Machine-learning estimates, not calculations

At the ML-predicted r2SCAN+rVV10 level, FeCo(110) on top of ThNi₂(0001) shows a work per unit area to separate the interface into two free surfaces of 4.11 J/m^2.
At the ML-predicted r2SCAN+rVV10 level, KErTe₂(0001) on top of CaF₂(111) shows a work per unit area to separate the interface into two free surfaces of 0.21 J/m^2.
At the ML-predicted r2SCAN+rVV10 level, Pm-3m TmAu(110) on P-62m Pt2Ge(10-10) shows a work per unit area to separate the interface into two free surfaces of 3.4 J/m^2.
At the ML-predicted r2SCAN+rVV10 level, Na₂S(111) on top of SrP(101̄0) shows a work per unit area to separate the interface into two free surfaces of 0.6 J/m^2.
At the ML-predicted r2SCAN+rVV10 level, V₃Sn(100) on top of Ta₅Si₃(211) shows a work per unit area to separate the interface into two free surfaces of 4.34 J/m^2.
According to ML-predicted r2SCAN+rVV10, Pb(111) in contact with Na₂O(110) (antifluorite type) (remark: this method failed a lab check: a work of adhesion's change between two substrates) has a reversible work per unit area to separate the interface into two free surfaces of 0.82 J/m^2.
At the ML-predicted r2SCAN+rVV10 level, ErSb(100) on top of In₄Sn₃O₁₂(001) (remark: this method failed a lab check: work of separation) shows a work per unit area to separate the interface into two free surfaces of 1.69 J/m^2.
At the ML-predicted r2SCAN+rVV10 level, Cmcm ScGe(001) on Pmn21 Cu3PSe4(010) (remark: this method failed a lab check: work of separation) shows a work per unit area to separate the interface into two free surfaces of 1.49 J/m^2.
At the ML-predicted r2SCAN+rVV10 level, YCo₅(0001) on top of tetragonal MoO₂(100) shows a work per unit area to separate the interface into two free surfaces of 2.22 J/m^2.
According to ML-predicted r2SCAN+rVV10, ZnGa₂O₄(110) on top of Li₂S(110) has a work per unit area to separate the interface into two free surfaces of 1.37 J/m^2.
According to ML-predicted r2SCAN+rVV10, La(001) in contact with Ti-terminated PbTiO₃(100) (tetragonal perovskite type) (remark: this method failed a lab check: a work of adhesion's change between two substrates) has a reversible work per unit area to separate the interface into two free surfaces of 2.71 J/m^2.
At the ML-predicted r2SCAN+rVV10 level, CoGe(001) on top of NaCl(100) (remark: this method failed a lab check: work of separation) shows a work per unit area to separate the interface into two free surfaces of 0.87 J/m^2.
According to ML-predicted r2SCAN+rVV10, P63/mmc Zn(0001) on P4/mmm PdHg(101) has a work per unit area to separate the interface into two free surfaces of 1.73 J/m^2.
According to ML-predicted r2SCAN+rVV10, ZrSiSe(001) on top of Mg₂V₂O₇(001) (remark: this method failed a lab check: work of separation) has a work per unit area to separate the interface into two free surfaces of 0.31 J/m^2.
According to ML-predicted r2SCAN+rVV10, Gd₂BiO₂(103) on top of BaI₂(001) (remark: this method failed a lab check: work of separation) has a work per unit area to separate the interface into two free surfaces of 0.57 J/m^2.
According to ML-predicted r2SCAN+rVV10, Cs(100) on top of YMg(100) has a work per unit area to separate the interface into two free surfaces of 0.48 J/m^2.
According to ML-predicted r2SCAN+rVV10, P-6m2 MoP(10-11) on I4/mmm La2BiO2(101) has a work per unit area to separate the interface into two free surfaces of 1.74 J/m^2.
According to ML-predicted r2SCAN+rVV10, Cu(111) on top of LiGa(111) has a work per unit area to separate the interface into two free surfaces of 1.75 J/m^2.
According to ML-predicted r2SCAN+rVV10, MgB₄(101) on top of BP(100) has a work per unit area to separate the interface into two free surfaces of 3.33 J/m^2.
At the ML-predicted r2SCAN+rVV10 level, LaB₆(111) on top of FeAs₂(001) (remark: this method failed a lab check: work of separation) shows a work per unit area to separate the interface into two free surfaces of 1.9 J/m^2.
According to ML-predicted r2SCAN+rVV10, Na₃PaF₈(110) on top of HfS₃(001) has a work per unit area to separate the interface into two free surfaces of 0.16 J/m^2.
At the ML-predicted r2SCAN+rVV10 level, Pt₃Si(111̄) on top of LaBO₃(011) (remark: this method failed a lab check: work of separation) shows a work per unit area to separate the interface into two free surfaces of 1.07 J/m^2.
According to ML-predicted r2SCAN+rVV10, Pd(111) in contact with TaN-terminated Ta₂N(101̄1) (ε-Fe2N type) (remark: this method has passed no lab check, and failed one on pairs that react) has a reversible work per unit area to separate the interface into two free surfaces of 3.74 J/m^2.
According to ML-predicted r2SCAN+rVV10, Pnma MoGe2(001) on F-43m SiC(110) (remark: this method failed a lab check: work of separation) has a work per unit area to separate the interface into two free surfaces of 3.08 J/m^2.
At the ML-predicted r2SCAN+rVV10 level, PdTe(0001) on top of SrZn₂P₂(0001) (remark: this method failed a lab check: work of separation) shows a work per unit area to separate the interface into two free surfaces of 1.83 J/m^2.
According to ML-predicted r2SCAN+rVV10, SnWO₄(010) on top of CuAlS₂(110) has a work per unit area to separate the interface into two free surfaces of 0.46 J/m^2.
At the ML-predicted r2SCAN+rVV10 level, CrO₂(101) on top of TaSe₃(001) shows a work per unit area to separate the interface into two free surfaces of 0.68 J/m^2.
According to ML-predicted r2SCAN+rVV10, Fm-3m Co2MnSn(111) on P63/mmc Ru(10-11) has a work per unit area to separate the interface into two free surfaces of 5.05 J/m^2.
According to ML-predicted r2SCAN+rVV10, TaRu(101) on top of NiAs(101̄0) has a work per unit area to separate the interface into two free surfaces of 3.18 J/m^2.
At the ML-predicted r2SCAN+rVV10 level, Ta₂C(101̄0) on top of tetragonal GeO₂(100) (remark: this method failed a lab check: work of separation) shows a work per unit area to separate the interface into two free surfaces of 4.65 J/m^2.
At the ML-predicted r2SCAN+rVV10 level, CaH₂(011) on top of Sm₂O₂Se(011̄1) shows a work per unit area to separate the interface into two free surfaces of 0.97 J/m^2.
At the ML-predicted r2SCAN+rVV10 level, Ce(001) on NiGe(011) (MnP structure) (remark: this method has passed no lab check, and failed one on pairs that react) shows a reversible work per unit area to separate the interface into two free surfaces of 3.15 J/m^2.